Estimated by a model fitted to DFT

Formula & Theory & Remark & Work of separation [J m⁻²] \\
\hline
Pm-3m ScRh3(110) on Pm-3m KMgH3(100) & ML-predicted r2SCAN+rVV10 & this method failed a lab check: work of separation & 1.05 \\
Nb₃Te₄(101̄0) [P6₃/m]/GeS(001) [Pnma] stack & ML-predicted r2SCAN+rVV10 & this method failed a lab check: work of separation & 0.9 \\
interface between Ti(0001) and Ni₂Si(101) & ML-predicted r2SCAN+rVV10 & this method has passed no lab check, and failed one on pairs that react & 4.69 \\
NbSe₃(101̄) [P2₁/m]/TaAs(103) [I4₁md] stack & ML-predicted r2SCAN+rVV10 & - & 0.51 \\
VB(010) [Cmcm]/CoF₂(101) [P4₂/mnm] stack & ML-predicted r2SCAN+rVV10 & this method failed a lab check: work of separation & 2.66 \\
P6/mmm LaZn5(0001) on Pn-3m SiC2N4(111) & ML-predicted r2SCAN+rVV10 & this method failed a lab check: work of separation & 1.34 \\
interface between Ce(001) and TaB(101) & ML-predicted r2SCAN+rVV10 & this method has passed no lab check, and failed one on pairs that react & 3.4 \\
MoB(001) [I4₁/amd]/ZrNi₃(101̄0) [P6₃/mmc] stack & ML-predicted r2SCAN+rVV10 & - & 5.07 \\
I4/mcm Fe2B(101) on I-43d Y2C3(100) & ML-predicted r2SCAN+rVV10 & - & 2.21 \\
Fm-3m VN(100) on Fm-3m NdTe(100) & ML-predicted r2SCAN+rVV10 & - & 1.12 \\
P6/mmm LaZn5(0001) on P4/nmm SnO(001) & ML-predicted r2SCAN+rVV10 & this method failed a lab check: work of separation & 0.66 \\
NbSi₂(0001) [P6₂22]/Co₂MnSi(211) [Fm3̄m] stack & ML-predicted r2SCAN+rVV10 & - & 4.43 \\
BaZrN₂(001) [P4/nmm]/MoTe₂(0001) [P6₃/mmc] stack & ML-predicted r2SCAN+rVV10 & - & 0.5 \\
Fm-3m Co2MnAl(100) on Fddd TiSi2(001) & ML-predicted r2SCAN+rVV10 & - & 4.17 \\
Rh₂O₃(001) [Pbcn]/Xe(110) [Fm3̄m] stack & ML-predicted r2SCAN+rVV10 & - & 0.32 \\
Ca(100) [Fm3̄m]/Sc₅Ge₃(101̄0) [P6₃/mcm] stack & ML-predicted r2SCAN+rVV10 & - & 1.6 \\